Calculated results with some random noise added

TiO2 in I41/amd, Sn migration by the interstitial mechanism, anatase, charge +4; approximate DFT (r2SCAN) (remark: In r2SCAN a form with the displaced host atom further from the guest, or the host further rearranged, lies up to 0.2 eV below the lowest compact form); migration energy (E_m) for three-dimensional transport 1.36 eV
rutile GeO2 in P4_2/mnm, No. 136, nickel hopping between interstitial positions, 2+ charge state, unpaired electrons: 2; approximate DFT (r2SCAN) (remark: By the program's test, r2SCAN's top is a crossing of two electronic states, and not a smooth saddle); migration barrier along [0 0 1] 1.04 eV
rock-salt MgO in Fm-3m, No. 225, aluminum hopping between interstitial positions, 1+ charge state; approximate DFT (r2SCAN); migration energy (E_m) for three-dimensional transport 1.44 eV
CdTe in F-43m, As migration by the interstitial mechanism, zinc-blende, charge -1; approximate DFT (r2SCAN); migration energy (E_m) for three-dimensional transport 0.43 eV
tetragonal OSn in P4/nmm, No. 129, tungsten hopping between interstitial positions, 3+ charge state, unpaired electrons: 1; approximate DFT (r2SCAN) (remark: r2SCAN's barrier changed by +0.41 eV from the smaller supercell to the larger, so it may not be converged in the cell's size); ΔE_m for migration in the (0 0 1) plane 2.09 eV
rock-salt NZr in Fm-3m, No. 225, V_Zr-mediated W_Zr diffusion; approximate DFT (r2SCAN) (remark: The lowest form has the vacancy as far from the guest as the definition allows, so they may repel, and be kept together only by the definition); migration energy (E_m) for three-dimensional transport 3.72 eV
HfZrO4 in Pc, Fe migration by the interstitial mechanism, ordered ferroelectric, charge 0, unpaired electrons: 2; approximate DFT (r2SCAN); migration barrier along [1 0 0] 1.53 eV
zinc-blende SeZn in F-43m, No. 216, V_Zn-mediated Al_Zn diffusion, 1- charge state; approximate hybrid DFT (HSE06); migration energy (E_m) for three-dimensional transport 1.6 eV
zinc-blende TeZn in F-43m, No. 216, zirconium hopping between interstitial positions, 1+ charge state, unpaired electrons: 3; approximate hybrid DFT (HSE06) (remark: The search reached its limit of time before it had tried every likely hop, so a lower path is likelier than usual; If the spin changes on the way, to 1 unpaired electrons, the barrier in r2SCAN could be as low as 1.38 eV); migration energy (E_m) for three-dimensional transport 2.17 eV
bixbyite O3Sc2 in Ia-3, No. 206, bromine hopping between interstitial positions, 1+ charge state; approximate DFT (r2SCAN); migration energy (E_m) for three-dimensional transport 1.48 eV
zinc-blende BN in F-43m, No. 216, aluminum hopping between interstitial positions, 3+ charge state; approximate DFT (r2SCAN); migration energy (E_m) for three-dimensional transport 2.19 eV
InGaZnO4 in P2/m, Br migration by the interstitial mechanism, ordered crystalline, charge +1; approximate hybrid DFT (HSE06); migration barrier along [0 1 0] 0.87 eV
Al2O3 in R-3c, Ag migration by the interstitial mechanism, corundum, charge +1; approximate hybrid DFT (HSE06); ΔE_m for migration in the (0 0 1) plane 1.7 eV
ordered zinc-blende GeSi in F-43m, No. 216, vanadium hopping between interstitial positions, 2+ charge state, unpaired electrons: 3; approximate DFT (r2SCAN); migration energy (E_m) for three-dimensional transport 1.62 eV
LaAlO3 in R-3c, In migration by the interstitial mechanism, rhombohedral, charge +3; approximate hybrid DFT (HSE06) (remark: The lowest form distorts the whole of the smaller supercell, so paths through it had only the larger one's lighter search); migration energy (E_m) for three-dimensional transport 1.1 eV
zinc-blende InP in F-43m, No. 216, silicon hopping between interstitial positions, 2+ charge state; approximate DFT (r2SCAN); migration energy (E_m) for three-dimensional transport 1.28 eV